According to ML-r2SCAN+U, Al1 O8 Se2 V1 [P21/c, No. 14] (remark: without LO-TO splitting) has a maximum zone-center phonon frequency (no LO-TO splitting) of 1010 cm^-1.
According to ML-r2SCAN+rVV10, As4 Ba2 Ca1 In2 [C2/m, No. 12] (remark: without LO-TO splitting) has a maximum zone-center phonon frequency (no LO-TO splitting) of 232 cm^-1.
At the ML-r2SCAN+U level, monoclinic potassium trifluorochromate(II) (remark: without LO-TO splitting) shows a maximum zone-center phonon frequency (no LO-TO splitting) of 514 cm^-1.
At the ML-r2SCAN+U level, Fe3 H6 K1 O14 Se2 [C2, No. 5] (remark: without LO-TO splitting) shows a maximum zone-center phonon frequency (no LO-TO splitting) of 3693 cm^-1.
According to ML-r2SCAN+rVV10, Cr1 P1 S1 Se3 [C2/m, No. 12] (remark: without LO-TO splitting) has a maximum zone-center phonon frequency (no LO-TO splitting) of 529 cm^-1.
At the ML-r2SCANh level, As4 Be1 Mg1 Si2 [I-4, No. 82] (remark: without LO-TO splitting) shows a maximum zone-center phonon frequency (no LO-TO splitting) of 470 cm^-1.
According to ML-r2SCAN+U, Bi1 O3 V1 [Pnma, No. 62] (remark: without LO-TO splitting) has a maximum zone-center phonon frequency (no LO-TO splitting) of 644 cm^-1.
At the ML-DFT-r2SCAN level, Cs2 F8 Ru1 [C2/m, No. 12] (remark: without LO-TO splitting) shows a maximum zone-center phonon frequency (no LO-TO splitting) of 711 cm^-1.
According to ML-DFT-r2SCAN, BaPdF6 (barium hexafluoropalladate(IV)) [R-3, No. 148] (remark: without LO-TO splitting) has a maximum zone-center phonon frequency (no LO-TO splitting) of 589 cm^-1.
At the ML-r2SCAN+rVV10 level, O4 Se4 Ti11 [C2/m, No. 12] (remark: without LO-TO splitting) shows a maximum zone-center phonon frequency (no LO-TO splitting) of 530 cm^-1.
At the ML-DFT-r2SCAN level, O24 P1 Sr8 V3 Y4 [R3, No. 146] (remark: without LO-TO splitting) shows a maximum zone-center phonon frequency (no LO-TO splitting) of 904 cm^-1.
At the ML-r2SCAN+rVV10 level, Ba2 Fr8 Sb5 Sc1 [P-1, No. 2] (remark: without LO-TO splitting) shows a maximum zone-center phonon frequency (no LO-TO splitting) of 197 cm^-1.
According to ML-DFT-r2SCAN, O1 Te1 Zr1 [P213, No. 198] (remark: without LO-TO splitting) has a maximum zone-center phonon frequency (no LO-TO splitting) of 479 cm^-1.
According to ML-r2SCAN+U, Cr7 Ge1 In7 Ni8 O30 [P-1, No. 2] (remark: without LO-TO splitting) has a maximum zone-center phonon frequency (no LO-TO splitting) of 700 cm^-1.
At the ML-r2SCAN+rVV10 level, BSF [R3m] (remark: without LO-TO splitting) shows a maximum zone-center phonon frequency (no LO-TO splitting) of 1220 cm^-1.
At the ML-DFT-r2SCAN level, Gd1 O9 Sb1 Sn3 V1 [P1, No. 1] (remark: without LO-TO splitting) shows a maximum zone-center phonon frequency (no LO-TO splitting) of 758 cm^-1.